Estimated by a model fitted to DFT

compound, functional, remark, work of separation W_sep [J/m²]
Y2C (0001) (R-3m)/CaGe2O5 (100) (P-1) interface, surrogate r2SCAN+rVV10, this method failed a lab check: work of separation, 3.23
Fm-3m Al(100) on P4/nmm AcOCl(001), surrogate r2SCAN+rVV10, this method failed a lab check: work of separation, 0.26
YTaO4 (010) (P2/c)/BaSi2O5 (100) (Pnma) interface, surrogate r2SCAN+rVV10, -, 0.34
PdSb2 (110) (Pa-3)/BP (110) (F-43m) interface, surrogate r2SCAN+rVV10, this method failed a lab check: work of separation, 1.86
Pm-3m HoHg(100) on Fm-3m CaS(100), surrogate r2SCAN+rVV10, this method failed a lab check: work of separation, 1
GaN (10-10) (P6_3mc)/Mg3Sb2 (10-11) (P-3m1) interface, surrogate r2SCAN+rVV10, -, 1.38
NbN (10-12) (P-6m2)/CuAlO2 (10-10) (P6_3/mmc) interface, surrogate r2SCAN+rVV10, this method failed a lab check: work of separation, 2.31
Cu3Au (110) (Pm-3m)/Li3Sb (110) (Fm-3m) interface, surrogate r2SCAN+rVV10, this method failed a lab check: work of separation, 1.84